Estimated by a model fitted to DFT

litharge-type SnO, Na on the Sn site beside Cd on the Sn site; ML-estimated HSE06 (remark: shallow levels aren't counted); transition level above valence band (0/-1): 0.13 eV
bulk 2H-WS2, single B atom replacing W next to the V_S defect; estimated HSE06 (remark: shallow levels aren't counted); position of the 0/-2 level above the VBM: 0.67 eV
4H-SiC, single N atom replacing Si paired with the Li_i defect at nearest-neighbour distance; ML-HSE06 (remark: shallow levels aren't counted); E(+2/+1) − E_VBM: 1.1 eV
wurtzite GaN (space group P63mc), Be replacing a Ga atom paired with Te in place of one N atom; ML-HSE06 (remark: shallow levels aren't counted); ε(+1/0) above the valence band maximum: 0.81 eV